# ML estimates

* Ta3NaCsSb3Cl18 in #147: ML-HSE06 estimated band gap Eg 1.4 eV
* Fe6Ga2In2Ba3S16 in #35: ML-HSE06 estimated band gap Eg 2.2 eV
* ZrGe2O6 in #12: ML-HSE06 estimated band gap Eg 5.5 eV
* UGe2Se6 in #162: ML-HSE06 estimated band gap Eg 1.5 eV
* Ti2Sb2O in I4/mmm: ML-HSE06 estimated band gap Eg 0.0 eV
* Ag3CrF8 in C222: ML-HSE06 estimated band gap Eg 0.0 eV
* Cd2SeH in #57: ML-HSE06 estimated band gap Eg 1.0 eV
* K2RbBe3H9 in P1: ML-HSE06 estimated band gap Eg 6.0 eV
* H28C16N2O7 in #119: ML-HSE06 estimated band gap Eg 5.9 eV
* PdCoMgF6 in #102: ML-HSE06 estimated band gap Eg 2.8 eV
* VCaSbO6 in #163: ML-HSE06 estimated band gap Eg 3.2 eV
* BiNiPa in #216: ML-HSE06 estimated band gap Eg 0.5 eV